Machine-learning estimates, not calculations

Calculations on the Ge_Si–Zr_Si center in 3C-SiC (F-43m) with ML-HSE06 hybrid DFT yield an E_bind for (Ge_Si-Zr_Si)× formed from Ge_Si× + Zr_Si× (isolated defects minus complex) of -0.07 eV. Calculations on the Ga_Hf–Sc_Hf center in ordered Hf0.5Zr0.5O2 (Pc) (an ordered alloy) with ML-predicted HSE06 hybrid DFT yield an E_bind for (Ga_Hf-Sc_Hf)′′′′ formed from Ga_Hf′′′ + Sc_Hf′ (isolated defects minus complex) of -0.3 eV.